Estimates, from a fitted model

# ML-estimated C12 [gigapascals]; ML-estimated bulk modulus [gigapascals]; ML-estimated maximum zone-centre phonon frequency [cm^-1]
GdFeNi5Ge6 90, 144, 328
Zr2Sc2S7 37.0, 60, 388
Hf2Yb2O7 99, 187, 751
CrNiGe 108, 141, 282
Co(MnS4)2 (space group P-3m1) 31.1, 47.7, 489
CaSiGe2 42.1, 61, 345
Tb0.04Ho0.96 26.6, 41.5, 137
Rb6Sn2Pt3Br22 10.3, 13.2, 241
IrTl 125, 133, 163
Nb0.3Mo0.7 158, 239, 291
Cu0.98Au0.02 123, 142, 256
Nb3.8Ge0.2 (space group Pm-3n) 137, 188, 252
Ag0.97Au0.03 (space group Fm-3m) 91, 105, 175
Dy3Sb5O12 39.4, 64, 725
CsBaF3 23.2, 36.6, 265